Neural-network predictions for real and hypothetical materials

We ran ML-r²SCAN on Ba3V3O6(BO3)2 (space group #189) and found that its estimated band gap is 0.30 eV.

We ran ML-r2SCAN+rVV10 on Im-3m Cr(110) on Pmc21 InGaN2(010) [wurtzite (10-10)] (remark: this method failed a lab check) and found that its work of separation is 3.18 J/m².

When Ac2O2(SO4) (space group C2/c) is calculated with ML-r2SCANh, the static dielectric constant is 13.8.

We ran ML-HSE06 + spin-orbit coupling on the Ge0.875Sn0.125/InP heterojunction (substrate: In0.05Ga0.95As(001)) (remark: this method failed a lab check) and found that its hole barrier from the first layer into the second is 1.04 eV.

When Ta17C9N10 (001) (space group #12) is calculated with ML-r²SCAN, the work function is 3.68 eV.

We ran ML-r2SCAN+rVV10 on CsAg2PS4 (space group I-42m) and found that its formation energy is -0.58 eV/atom.

We ran ML-r2SCAN with HSE06 band edges on a Sr-site vacancy (VSr) in ordered Ba0.75SrCa0.25Si (space group #15) (in the growth that favours it most) (remark: further charges may be stable) and found that its formation energy with Fermi level in mid gap is 1.77 eV.

We ran ML-r2SCAN on a learned potential's paths on Ba migration by the vacancy mechanism in BaSc2(SeO3)4 (space group P-1) (charge: 2, path: the easiest) and found that its migration barrier is 0.97 eV.

When BeH2 (001) (space group #62) is calculated with ML-r²SCAN, the ionization potential is 7.41 eV.

When Li3Sb8O16 (space group #6) is calculated with ML-r2SCAN+U, the bulk modulus is 64 GPa.

When FeIr5Sb6 (001) (space group #2) is calculated with an ML model of the study of adsorption in HSE06+D4 (starting from r2SCAN's structures), the adsorption energy of H by HSE06+D4 is -0.70 eV.

When a neutral Te vacancy in CsMg4SbTe3 (space group P21) (Te-rich) is calculated with ML-r²SCAN, the formation energy is 3.71 eV.